Estimated by a model fitted to DFT

Pd3Te2 (010) on top of ScVO4 (100)
functional: surrogate r²SCAN+rVV10
remark: this method failed a lab check: work of separation
work of separation: 0.6 J/m²

Pm-3m MgAg(100) on Pm-3m YB6(110)
functional: surrogate r²SCAN+rVV10
work of separation: 2.22 J/m²

PrPt2 (110) on top of K2SiF6 (110)
functional: surrogate r²SCAN+rVV10
remark: this method failed a lab check: work of separation
work of separation: 0.77 J/m²

Pd2Si (0001)–Os (0001) interface
functional: surrogate r²SCAN+rVV10
remark: this method has passed no lab check, and failed one on pairs that react
work of separation: 3.83 J/m²

Ti2O3 (01-12) on top of In (110)
functional: surrogate r²SCAN+rVV10
work of separation: 0.79 J/m²

Pt (111) on top of RuP2 (010)
functional: surrogate r²SCAN+rVV10
remark: this method failed a lab check: work of separation
work of separation: 3.56 J/m²

hexagonal La (0001) on top of NaF (100)
functional: surrogate r²SCAN+rVV10
remark: this method failed a lab check: work of separation
work of separation: 0.46 J/m²

LiCl (001)–TiN (001) interface
functional: surrogate r²SCAN+rVV10
remark: this method failed a lab check: a work of adhesion's change between two substrates
work of separation: 0.4 J/m²